AlGa3Cu3Pd33 [Imm2] was studied in ML-r²SCAN, where its predicted band gap E_g equals 0.00 eV.